Estimates, from a fitted model

Columns: ML-estimated electron effective mass [m_e]; ML-estimated modulus of compression [GPa]
EuI3 (europium iodide) [R-3]: 2.45, 15.2
Cd0.81Cu0.34In1.7Sn0.15O4: 0.282, 157
Pt3N2 (platinum nitride): 0.495, 256
Zn2Si [Fm-3m]: 0.294, 77
Na3SeBr7: 1.29, 14.3
Cd3N2 (cadmium nitride): 0.0484, 112
Mg0.47Hg0.53S (magnesium mercury sulfide): 0.235, 53
Cd2Si (cadmium silicide): 0.155, 63
Sc2CoSe4: 1.40, 69
AlIn3As4 (aluminum indium arsenide): 0.0501, 63
BaS0.75Se0.25: 0.468, 45.2
InAlZn3O6 (indium aluminum zinc oxide): 0.289, 164
ZrAl2ZnN4 (zirconium aluminum zinc nitride): 0.76, 165
Ca1.6Ba0.4Sb2S5: 0.75, 34.4
BeZn4S5 (beryllium zinc sulfide): 0.242, 84
Rb3GaSeBr10: 0.93, 13.1
NaTaSnO5 (sodium tantalum tin oxide): 0.53, 113
Sr0.95La0.05PbO3: 0.57, 123
Sr0.85Ca0.15Zn2P2 (strontium calcium zinc phosphide): 0.383, 67
BeSnAs2: 0.283, 70
Y2Pb3F18 (yttrium lead fluoride): 0.77, 47.1
Be(GaS2)2: 0.457, 62
GeC [P6_3mc]: 0.363, 197
Mn0.0575Cd1.0925In1.7Sn0.15O4: 0.228, 158